Surrogate-model predictions

compound & method & remark & result \\
\hline
R-3m PtTe(0001) on P4mm BaTiO3(110) & estimated r2SCAN+rVV10 & this method failed a lab check: work of separation & work of separation per unit area 0.38 J/m2 \\
MgSc$_2$S$_4$(100) on WO$_3$(001) & estimated r2SCAN+rVV10 & - & work of separation per unit area 1.09 J/m2 \\
Ni$_2$Ge(101) on CaGa$_4$O$_7$(100) & estimated r2SCAN+rVV10 & this method failed a lab check: work of separation & work of separation per unit area 1.7 J/m2 \\
Al-terminated Ti$_2$AlC(0001)/Al(001) interface & estimated r2SCAN+rVV10 & this method has passed no lab check, and failed one on pairs that react & interface separation energy 2.19 J/m2 \\
Ni$_2$B(101)/In(101) interface & estimated r2SCAN+rVV10 & this method has passed no lab check, and failed one on pairs that react & interface separation energy 2.67 J/m2 \\
TmAu(111) on CoPt(001) & estimated r2SCAN+rVV10 & - & work of separation per unit area 3.68 J/m2 \\
Ti-terminated TiB$_2$(0001)/Rh(001) interface & estimated r2SCAN+rVV10 & this method has passed no lab check, and failed one on pairs that react & interface separation energy 6.87 J/m2 \\
SrPo(100) on ZnP$_2$(001) & estimated r2SCAN+rVV10 & - & work of separation per unit area 0.99 J/m2 \\